Rough figures, taken from calculations and perturbed at random.

The approximate r²SCAN+rVV10 with HSE06 band edges CBM of ZrO2 relative to OsP2 for cubic ZrO2 (110) on orthorhombic OsP2 (010) is about 0.8 eV.
For nickel diffusing interstitially in ordered zinc blende Si0.5Ge0.5 (net charge 0), the migration barrier for 3D percolation expected from approximate hybrid DFT (HSE06) is 0.32 eV.
If approximate PBE0 is used for the vacancy-phosphorus pair (v_Hf–P_Si) in zircon-type HfSiO4 (remark: P_Si–v_Hf(-5) may not be converged; P_Si–v_Hf can rearrange into a lower defect), the resulting (3-/5-) CTL above the VBM is about 6.9 eV.
The value we adopt for the approximate HSE06 with spin–orbit coupling CBM of In0.625Al0.375As relative to In0.6875Ga0.3125P of In0.6875Ga0.3125P/In0.625Al0.375As on InP(001) is about 0.23 eV.
Checked the approximate DFT (r2SCAN) segregation energy per defect for a Σ11(332) grain boundary in Ir with Cl for its roomy atom and Cl for its tight atom and got -2.53 eV.
With the approximate hybrid DFT (HSE06) functional, the energy to transfer the dopant from the GaAs interior to the interface for interstitial Cu at the In0.25Ga0.75As/GaAs(001) interface (1.56×10¹⁴ atoms/cm²) works out to about -0.07 eV.
For a system consisting of the zinc-aluminum pair (Zn_Ga–Al_Ga) in beta-Ga2O3 (C2/m, monoclinic), the approximate hybrid DFT (HSE06) (0/-) CTL below the CBM is about 2.7 eV.
We report the approximate PBE0 binding energy of the complex (isolated defects minus complex) for (Be_B-Be_B) (q = 0) formed from Be_B (q = 0) + Be_B (q = 0) for the beryllium-beryllium pair (Be_B–Be_B) in h-BN (P63/mmc, hexagonal) as 1.0 eV.
The value we adopt for the approximate PBE0 binding energy of the complex (isolated defects minus complex) for (C_N-Zn_Al) (q = -1) formed from C_N (q = 0) + Zn_Al (q = -1) of C on N's site next to Zn on Al's site in wurtzite AlN (P63mc) is 0.6 eV.
[approximate DFT (r2SCAN)] The energy on the Ga site in the fourth atomic layer of GaAs relative to the main interface site for Si in place of Al or Ga at the interface of Al0.5Ga0.5As on GaAs(001) (1.56×10¹⁴ per cm²) is about 0.1 eV.
[approximate r²SCAN+rVV10 with HSE06 band edges] The CBM of ZrO2 relative to Ba2PbO4 for P42/nmc ZrO2(101) on I4/mmm Ba2PbO4(112) is 1.88 eV.
According to approximate hybrid DFT (HSE06), the binding energy of the complex (isolated defects minus complex) for Fermi level in the middle of the gap for N on O's site next to interstitial H in cubic Sc2O3 (Ia-3) equals 1.84 eV.
The binding energy of the complex (isolated defects minus complex) for Fermi level in the middle of the gap obtained with approximate hybrid DFT (HSE06) for the silicon-fluorine pair (Si_La–F_O) in hexagonal La2O3 is about 0.22 eV.
Checked the approximate hybrid DFT (HSE06) binding energy of the complex (isolated defects minus complex) for neutral defects for the hydrogen-hydrogen pair (H_i–H_i) in zinc blende ZnS (F-43m, cubic) and got 3.88 eV.
When the copper-germanium pair (Cu_i–Ge_Si) in α-quartz SiO2 (P3221, trigonal) is treated with approximate hybrid DFT (HSE06), the binding energy of the complex (isolated defects minus complex) for neutral defects is about 1.0 eV.
